NiPt7 in Fm-3m was studied in ML-r2SCAN meta-GGA, where its bare Drude plasma energy equals 6.96 eV.